A fitted model's guesses for known or invented materials (not first-principles results).

P2O3 (P-3m1) (temperature: 300) was studied in ML-DFT (r2SCAN), where its isotopically pure average lattice thermal conductivity at 300 K (r2SCAN, BTE) equals 4.6 W m⁻¹ K⁻¹. Ca3TeO5 (R3m, no. 160) was studied in ML-r2SCAN, quasi-harmonic to first order, where its mean linear thermal expansion coefficient at 300 K from r2SCAN equals 10.8 ppm/K. CaAg2Ge2 (I4/mmm, no. 139) was studied in ML-DFT (r2SCAN), where its electron-phonon resistivity at 300 K equals 11.4 micro-ohm cm. the InGaAs (In content 43.75%)/InAs interface, strained to InAs (001) was studied in ML-HSE06 + SOC (remark: this method failed a lab check), where its barrier height for holes going from In0.4375Ga0.5625As to InAs equals 0.18 eV. Within ML-DFT (r2SCAN), IrRu3Si2 (P4/mmm, no. 123) is found to have a formation energy per atom of -0.40 eV/atom. Within ML-HSE06 + SOC, the Hg0.125Mg0.875S0.1875Se0.5Te0.3125/InGaAs (In content 50%) interface, strained to CdS0.5Se0.5 (001) (remark: this method failed a lab check) is found to have a barrier height for holes going from Hg0.125Mg0.875S0.1875Se0.5Te0.3125 to In0.5Ga0.5As of -0.94 eV. Within ML-r2SCAN with HSE06 band edges, interstitial Mn (Mn_i) in Sr24Ca7MnO32 (R3m, no. 160) (in the growth that favours it most) (remark: further charges may be stable) is found to have an E_form (E_F at midgap) of 1.71 eV. Within ML-r2SCAN with HSE06's shift, 69SiO2·31GeO2 glass (remark: a learned potential made the glass; this method failed a lab check) is found to have an estimated band gap energy by the Tauc method of 5.93 eV. Within ML-hybrid DFT (HSE06), Zn2SiO4 (Pnma) (remark: without LO-TO splitting) is found to have a maximum zone-center phonon frequency (no LO-TO splitting) of 1007 cm-1. Within ML-r2SCAN with HSE06's shift, 69La2O3-31Nb2O5 glass (mol%) (remark: a learned potential made the glass; this method failed a lab check) is found to have an estimated band gap energy by the Tauc method of 4.70 eV. CoIr3(0001) (P63/mmc, no. 194) was studied in an ML model of the study of adsorption in HSE06 (starting from r2SCAN+rVV10's structures), where its adsorption energy E_ads of CO calculated with the HSE06 hybrid functional equals -2.09 eV. BaSi6/Si(110), with interfacial Ir was studied in ML-r2SCAN with HSE06 band edges (remark: this method failed a lab check), where its E_c − E_F at the interface equals 0.63 eV. 52.6ZnO-33.1ZrO2-14.3In2O3 glass (mol%) was studied in ML-DFT (r2SCAN) (remark: a learned potential made the glass), where its static relative permittivity ε_r equals 17.6. Sr2Pd3AlSi4 (P-4m2, no. 115) was studied in ML-DFT (r2SCAN), where its bulk modulus K equals 99 GPa. Ti3Cr2Fe10Sn5 (P4/mmm) was studied in ML-DFT (r2SCAN), where its bulk modulus K equals 119 GPa. Nb on Zr's site in ZrF4 (P21/c) was studied in ML-r2SCAN with HSE06 band edges (remark: further charges may be stable), where its ε(+/0) − E_v equals 5.13 eV.